Task: estimate the ML-r²SCAN with spin–orbit coupling result for CsCu2IBrCl (P21/m, no. 11).
Answer: linear-in-k valence-band spin-splitting parameter 0.000 eV Å

Q: What does ML-r²SCAN with spin–orbit coupling give for CsIF (I4/mmm, no. 139)?
A: The linear-in-k valence-band spin-splitting parameter is 0.000 eV Å.

Q: What does ML-r²SCAN with spin–orbit coupling give for KCaCdCl5 (C2/c, no. 15)?
A: The linear-in-k valence-band spin-splitting parameter is 0.000 eV Å.

Task: estimate the ML-r²SCAN with spin–orbit coupling result for LiTl3F6 (Fm-3m, no. 225).
Answer: linear-in-k valence-band spin-splitting parameter 0.000 eV Å

Task: estimate the ML-r²SCAN with spin–orbit coupling result for Fr3NaS2 (Ibam, no. 72).
Answer: linear-in-k valence-band spin-splitting parameter 0.000 eV Å

Q: What does ML-r²SCAN with spin–orbit coupling give for ZnIr2Se4 (Fd-3m, no. 227)?
A: The linear-in-k valence-band spin-splitting parameter is 0.000 eV Å.

Q: What does ML-r²SCAN with spin–orbit coupling give for CsK3Cd2P2F2 (P21/m, no. 11)?
A: The linear-in-k valence-band spin-splitting parameter is 0.000 eV Å.

Task: estimate the ML-r²SCAN with spin–orbit coupling result for Cd3ZnO4 (Pmn21).
Answer: linear-in-k valence-band spin-splitting parameter 0.105 eV Å

Q: What does ML-r²SCAN with spin–orbit coupling give for CaLaAgO2S (Cmcm, no. 63)?
A: The linear-in-k valence-band spin-splitting parameter is 0.000 eV Å.

Q: What does ML-r²SCAN with spin–orbit coupling give for Mg3GaP3 (Cmce, no. 64)?
A: The linear-in-k valence-band spin-splitting parameter is 0.000 eV Å.

Task: estimate the ML-r²SCAN with spin–orbit coupling result for K3LiS2 (R-3c).
Answer: linear-in-k valence-band spin-splitting parameter 0.000 eV Å

Q: What does ML-r²SCAN with spin–orbit coupling give for Li4HfSe4 (Pnma, no. 62)?
A: The linear-in-k valence-band spin-splitting parameter is 0.000 eV Å.

Task: estimate the ML-r²SCAN with spin–orbit coupling result for Rb2Mg6SnTe6S3 (Pc).
Answer: linear-in-k valence-band spin-splitting parameter 0.217 eV Å

Q: What does ML-r²SCAN with spin–orbit coupling give for MgB2TeS6 (C2/c)?
A: The linear-in-k valence-band spin-splitting parameter is 0.000 eV Å.

Q: What does ML-r²SCAN with spin–orbit coupling give for KPrTe2 (R-3m, no. 166)?
A: The linear-in-k valence-band spin-splitting parameter is 0.000 eV Å.

Q: What does ML-r²SCAN with spin–orbit coupling give for SrMg2As2 (P-3m1, no. 164)?
A: The linear-in-k valence-band spin-splitting parameter is 0.000 eV Å.

Q: What does ML-r²SCAN with spin–orbit coupling give for MgZr2O5 (C2/c, no. 15)?
A: The linear-in-k valence-band spin-splitting parameter is 0.000 eV Å.

Task: estimate the ML-r²SCAN with spin–orbit coupling result for Tl4BaU3O12 (Im-3m, no. 229).
Answer: linear-in-k valence-band spin-splitting parameter 0.000 eV Å

Task: estimate the ML-r²SCAN with spin–orbit coupling result for BaSrCaO3 (Cmcm, no. 63).
Answer: linear-in-k valence-band spin-splitting parameter 0.000 eV Å

Q: What does ML-r²SCAN with spin–orbit coupling give for YBiO3 (P21/c, no. 14)?
A: The linear-in-k valence-band spin-splitting parameter is 0.000 eV Å.

Task: estimate the ML-r²SCAN with spin–orbit coupling result for Si10H12Se4 (P21/c, no. 14).
Answer: linear-in-k valence-band spin-splitting parameter 0.000 eV Å

Task: estimate the ML-r²SCAN with spin–orbit coupling result for SrMg(OH)4 (I41/acd, no. 142).
Answer: linear-in-k valence-band spin-splitting parameter 0.000 eV Å

Task: estimate the ML-r²SCAN with spin–orbit coupling result for Rb2Li2TiS4 (C2/m, no. 12).
Answer: linear-in-k valence-band spin-splitting parameter 0.000 eV Å

Task: estimate the ML-r²SCAN with spin–orbit coupling result for AuC5N2H5I (P-1, no. 2).
Answer: linear-in-k valence-band spin-splitting parameter 0.000 eV Å